The numbers that follow are not calculations or measurements: all are machine-learned estimates of what the specified method would give. Some random noise has been added.

System: an overlayer of Sn(100) on ZrSiO₄(100) (zircon structure) with 11.4 atoms/nm² of Cl at the buried interface (remark: this method failed a lab check: a work of adhesion's change between two substrates); functional: estimated r2SCAN+rVV10; impurity-modified work of separation: 0.3 J/m2.
According to estimated HSE06 hybrid DFT, the E_bind for neutral pair from neutral constituents (positive if bound) for a Na–B defect pair (Na_Ge–B_Ge) in zinc-blende Si0.5Ge0.5 (an ordered alloy) equals 1.2 eV.
The predicted complex binding energy (energy released on pairing) for neutral defects for the B–P complex (Bᵢ–P_Zr) in zircon-type ZrSiO₄, using estimated HSE06 hybrid DFT, is 5.43 eV.
For the Au$_\text{Si}$-Sc$_\text{i}$ associate in zinc blende SiGe (F$\bar{4}$3m, modeled as an ordered alloy), we find the estimated HSE06 hybrid DFT pairing energy (energy cost of separating the pair) for neutral pair from neutral constituents to be 2.2 eV.
Property: work of separation (relaxed, with the impurity staying on whichever surface gives the lower energy); system: Zn(0001) bonded to Ga₂O₃(100) (β-gallia structure) with 11.4 Si atoms per square nanometre in between (remark: not checked against measurements); estimated r2SCAN meta-GGA value: 0.3 J/m2.
